Approximate values from a learned model for real and hypothetical materials (not calculations).

Ag/AlN(10-10) was studied in ML-r²SCAN with HSE06 band edges (remark: this method failed a lab check), where its electron injection barrier equals 3.1 eV.
Sc5Si3/c-BN(001) was studied in ML-r²SCAN with HSE06 band edges (remark: this method failed a lab check), where its electron injection barrier equals 3.2 eV.
NbPt2 on O-terminated diamond(110) was studied in ML-r²SCAN with HSE06 band edges (remark: this method failed a lab check), where its electron injection barrier equals 3.6 eV.
Within ML-r²SCAN with HSE06 band edges, TiPt3/InGaP2(001) (remark: this method failed a lab check) is found to have an electron injection barrier of 0.8 eV.